Rough figures, taken from calculations and perturbed at random

{"formula": "GaN", "sg": "P63mc", "case": "diffusing Cl interstitials [+1], wurtzite", "xc": "approximate r2SCAN", "energy barrier for diffusion (excluding formation) (in all three dimensions) [eV]": 0.76}
{"formula": "zinc-blende GaP", "case": "+1 state of interstitial Ag atoms", "xc": "approximate r2SCAN", "migration barrier (in all three dimensions) [eV]": 0.81}
{"formula": "In0.5Ga0.5As, with In and Ga in alternate (001) planes (the real alloy is mostly random)", "case": "interstitial Al atoms, q = +3", "xc": "approximate HSE06", "kinetic barrier to long-range diffusion (within the (0 0 1) plane) [eV]": 1.21}
{"formula": "SiC", "case": "F(i) carrying total charge -1, 4H", "xc": "approximate r2SCAN", "hopping barrier for long-range diffusion (within the (0 0 1) plane) [eV]": 2.94}
{"formula": "monoclinic ZrO2", "case": "Pt_int in charge state 0", "xc": "approximate r2SCAN", "remark": "The lowest form's or the saddle's largest moves, in the smaller cell and then in HSE06, add up to over 0.8 Å, so HSE06's value is less sure", "migration barrier (within the (1 0 0) plane) [eV]": 2.03}
{"formula": "Sc2O3", "case": "interstitial Br carrying total charge -1, bixbyite", "xc": "approximate r2SCAN", "remark": "In r2SCAN a form with the displaced host atom further from the guest, or the host further rearranged, lies up to 1.2 eV below the lowest compact form", "migration energy (in all three dimensions) [eV]": 1.64}
{"formula": "zinc-blende InP", "case": "-3 state of the Ga_In-V_In pair", "xc": "approximate HSE06", "diffusion barrier (in all three dimensions) [eV]": 2.58}
{"formula": "bulk 2H-tungsten diselenide", "sg": "#194", "case": "vanadium hopping between interstitial positions, 2+ charge state, unpaired electrons: 3", "xc": "approximate DFT (r2SCAN)", "remark": "r2SCAN's barrier changed by -0.15 eV from the smaller supercell to the larger, so it may not be converged in the cell's size; In r2SCAN, at the lowest form or the saddle, the supercell's whole layers have slid past each other by 0.3 Å, which one atom in a real crystal can't cause, so the real barrier may differ", "migration energy barrier Em parallel to the (0 0 1) plane [eV]": 1.36}
{"formula": "polar orthorhombic HfO2", "case": "Hf-site W with an adjacent Hf vacancy with charge -2", "xc": "approximate r2SCAN", "migration barrier (along [1 0 0]) [eV]": 3.09}
{"formula": "AlAs", "case": "La_Al + V_Al complex, q = -3, zinc-blende", "xc": "approximate r2SCAN", "kinetic barrier to long-range diffusion (in all three dimensions) [eV]": 2.48}
{"formula": "In2O3", "sg": "Ia-3", "case": "Au interstitial carrying total charge +3, bixbyite", "xc": "approximate HSE06", "migration barrier (in all three dimensions) [eV]": 1.65}
{"formula": "NiSi", "sg": "Pnma", "case": "Al_Ni with a neighbouring V_Ni, orthorhombic", "xc": "approximate r2SCAN", "kinetic barrier to long-range diffusion (along [0 1 0]) [eV]": 3.13}